ML-DFT-r2SCAN gives MgZn3O4 (space group Pmc21) a shear modulus of 43.2 GPa. ML-DFT-r2SCAN gives Nd4BP4C3 (space group P63/mmc) a shear modulus of 54 GPa. ML-r2SCAN+rVV10 predicts that BaAgBiSe3 (space group P21/m) has a shear modulus of 21.2 GPa. ML-DFT-r2SCAN gives ZnAu2O4 (space group P4/m) a shear modulus of 31.2 GPa. ML-DFT-r2SCAN predicts that CaV14Si21Ge9 (space group Pm) has a shear modulus of 120 GPa. ML-DFT-r2SCAN predicts that Zr4Cu2N (space group Fd-3m) has a shear modulus of 65 GPa. ML-DFT-r2SCAN gives Ca2Nb3Al3Ni4O18 (space group P1) a shear modulus of 89 GPa. ML-DFT-r2SCAN gives LaPd5Te2 (space group I4/mmm) a shear modulus of 17.6 GPa. ML-r2SCAN+rVV10 predicts that Zr3Sn8PtO16 (space group P3m1) has a shear modulus of 33.7 GPa. ML-DFT-r2SCAN gives Ba7Al4In3Si9Ge3 (space group P1) a shear modulus of 33.1 GPa. ML-DFT-r2SCAN gives Na2AgSn2 (space group P41) a shear modulus of 15.4 GPa. ML-DFT-r2SCAN gives Mg2Pt3O8 (space group P4332) a shear modulus of 45.2 GPa.